# A fitted model's guesses (not simulated directly)

With ML-r2SCAN+rVV10, we obtain for Al1 As3 Cr2 Dy1 K3 S11 (space group P-1) a formation energy of -1.10 eV per atom.
Calculations on Ag2 As1 Cs1 S3 Se1 (space group P1) with ML-hybrid DFT (HSE06) yield an estimated band gap of 1.87 eV.
Calculations on the GaAsSb (50% Sb)/In0.25Al0.6875Ga0.0625As heterojunction, strained to Zn0.3125Cd0.6875Se (001) with ML-HSE06+SOC (remark: this method failed a lab check) yield a hole barrier from the first layer into the second of 0.67 eV.
Calculations on Tl on Al's site in Sr3AlSb3 (space group Cmce) with ML-hybrid DFT (HSE06) (remark: further charges may be stable) yield a transition level above valence band (0/-1) of 0.86 eV.